{"formula": "junction between Ge and InxAl1−xAs (x = 0.3125) grown on In0.5Al0.5As0.375P0.625(001)", "xc": "ML-HSE06 + SOC", "remark": "this method failed a lab check", "valence-band offset (Ge minus In0.3125Al0.6875As) [eV]": 0.95}
{"formula": "Ag9CeAs3S11", "sg": "Cm, #8", "xc": "ML-r2SCAN meta-GGA", "shear modulus G [GPa]": 11.6}
{"formula": "Ca3Rh7N2", "sg": "R-3m", "xc": "ML-r2SCAN, quasi-harmonic to first order", "r2SCAN-calculated average linear thermal expansivity at T = 300 K [×10⁻⁶ K⁻¹]": 10.2}
{"formula": "TiFe2K2O6", "sg": "C222_1, #20", "case": "(011) surface plane", "xc": "ML-r2SCAN meta-GGA", "valence band maximum below the vacuum level [eV]": 4.28}
{"formula": "non-crystalline Ni–W–H (50 at.% Ni, 23 at.% W and 27 at.% H, ρ = 2.090 g/cm³)", "xc": "ML-r2SCAN+rVV10", "remark": "a learned potential made the glass", "formation energy [eV/atom]": 0.20}
{"formula": "non-crystalline La0.43Y0.39Ga0.12Ta0.06Ox", "xc": "ML-r2SCAN meta-GGA", "remark": "a learned potential made the glass", "estimated gap with tail states [eV]": 3.91}
{"formula": "In0.5625Ga0.4375Sb/In0.1875Ga0.8125Sb on GaSb(001)", "xc": "ML-HSE06 + SOC", "remark": "this method failed a lab check", "conduction-band offset (In0.1875Ga0.8125Sb minus In0.5625Ga0.4375Sb) [eV]": 0.03}
{"formula": "InNi3Co2", "sg": "P2_1/m, #11", "case": "(11-1) surface plane", "xc": "ML-r2SCAN meta-GGA", "E_vac − EF [eV]": 4.56}
{"formula": "HfSiO4/Al3Cd interface", "xc": "ML-r2SCAN meta-GGA", "remark": "a learned potential made the glass", "unrelaxed work of separation [J/m2]": 1.00}
{"formula": "LiH9C5O2", "sg": "Cmcm, #63", "xc": "ML-HSE06 hybrid DFT", "electronic part of the relative permittivity (εel)": 2.29}
{"formula": "Ti4LaBa2NaO12", "sg": "I4/mmm, #139", "xc": "ML-r2SCAN meta-GGA", "hole effective mass [m0]": 2.22}
{"formula": "non-crystalline Ga0.75La0.16W0.09Ox", "xc": "ML-r2SCAN meta-GGA", "remark": "a learned potential made the glass", "total dielectric constant (electronic + ionic)": 13.6}
{"formula": "monolayer antimonene on Os(10-10)", "xc": "ML-r2SCAN+rVV10", "unrelaxed work of separation W_sep [J/m2]": 3.14}
{"formula": "CuV2H6", "sg": "Immm, #71", "xc": "ML-r2SCAN meta-GGA", "bulk modulus K [GPa]": 115}
{"formula": "Ag2GeO3", "sg": "P2_12_12_1, #19", "case": "Cl on the O site", "xc": "ML-HSE06 hybrid DFT", "remark": "further charges may be stable", "transition level ε(+/0) measured from the VBM [eV]": 1.22}
{"formula": "non-crystalline Al-La-Hf-Zr-O-N (cation ratio Al:La:Hf:Zr = 35:31:28:6, N/(N+O) = 0.53)", "xc": "ML-r2SCAN+rVV10", "remark": "a learned potential made the glass", "modulus of elasticity [GPa]": 119}
{"formula": "Rb2S3", "sg": "Cmc2_1, #36", "case": "300 K", "xc": "ML-r2SCAN+rVV10", "lattice thermal conductivity without isotope scattering [W/mK]": 0.86}
{"formula": "ZnCu2SiSeS3", "sg": "Cm, #8", "case": "carriers: holes", "xc": "ML-HSE06 with spin-orbit coupling where it matters, averaged at 300 K, over all directions", "HSE06 mean hole effective mass mh* [m0]": 0.86}
{"formula": "InZnSr4", "sg": "P-62m, #189", "xc": "ML-r2SCAN meta-GGA", "free-carrier plasma frequency [eV]": 2.08}
{"formula": "WTa2Dy2MgN6", "sg": "C222_1, #20", "xc": "ML-HSE06 hybrid DFT", "remark": "4f levels left out", "estimated bandgap [eV]": 0.85}
{"formula": "a-Ta–W–Hf (54 at.% Ta, 30 at.% W and 16 at.% Hf)", "xc": "ML-r2SCAN meta-GGA", "remark": "a learned potential made the glass", "density [g cm⁻³]": 15.95}
{"formula": "NbScO4", "sg": "Pnc2, #30", "case": "W on the Nb site", "xc": "ML-r2SCAN with HSE06 band edges", "remark": "further charges may be stable", "transition level ε(+/0) measured from the VBM [eV]": 3.81}
{"formula": "V2Ga5 on SiGe(110)", "xc": "ML-r2SCAN meta-GGA", "interfacial energy per unit area (γ_int) [J/m2]": 1.02}
{"formula": "Cd2RhY", "sg": "Cmcm, #63", "case": "(110) surface plane", "xc": "ML-RPBE", "E_ads(N) from RPBE [eV]": -0.33}